Predictions of a model fitted to DFT for real and hypothetical materials.

- I4/mmm tungsten disilicide (001) on a Fd-3m lanthanum hafnate (110) substrate: ML-r2SCAN+rVV10 (remark: this method failed a lab check) W_sep 1.09 J/m²
- Fm-3m ceria(111) on a R3m germanium telluride (11-20) substrate, coincidence cell 2: ML-r2SCAN+rVV10 (remark: this method failed a lab check) W_sep 0.61 J/m²
- R3m NiS(02-21) on F-43m AlSb(100): ML-r2SCAN+rVV10 (remark: this method failed a lab check) W_sep 1.48 J/m²
- Fm-3m triiron silicide (111) on a P-3m1 SrZn2As2(0001) substrate: ML-r2SCAN+rVV10 (remark: this method failed a lab check) W_sep 2.56 J/m²